Machine-learning estimates, not calculations

Q: What does ML-HSE06 give for the interstitial Co atom with charge 0 in bixbyite In2O3?
A: The diffusion barrier is 0.73 eV.

Task: estimate the ML-predicted r2SCAN result for interstitially diffusing C in the +2 charge state in SiGe, ordered as zinc blende (the real alloy is random).
Answer: long-range migration barrier 0.83 eV

Q: What does surrogate r2SCAN give for the -4 state of C(Hf) diffusing via V(Hf) in monoclinic HfO2?
A: The migration barrier is 2.11 eV.

Q: What does ML-predicted r2SCAN give for Si migration by the interstitial mechanism in ZrO2 (space group P21/c) (monoclinic, charge 0)?
A: The hopping barrier for long-range diffusion is 2.27 eV.

Q: What does ML-r2SCAN give for N_int, q = -1 in Cu2O (space group Pn-3m) (cuprite)?
A: The hopping barrier for long-range diffusion is 0.8 eV.

Q: What does ML-r2SCAN give for the 0 state of interstitial As atoms in zircon, ZrSiO4?
A: The rate-limiting migration barrier is 0.47 eV.

Q: What does ML-predicted r2SCAN give for the +1 state of Br_S bound to a nearest-neighbour S vacancy in zinc-blende ZnS?
A: The diffusion barrier is 2.64 eV.

Task: estimate the ML-estimated r2SCAN result for Mn on interstitial sites, q = +3 in Al2O3 (space group C2/m) (θ-phase).
Answer: hopping barrier for long-range diffusion 0.95 eV

Q: What does ML-HSE06 give for Zn substituting Si and migrating via a Si vacancy [-2] in SiC (space group P63mc) (4H)?
A: The long-range migration barrier is 3.7 eV.

Q: What does ML-r2SCAN give for Sn in interstitial configuration [+2] in TiO2 (rutile)?
A: The migration barrier is 1.38 eV.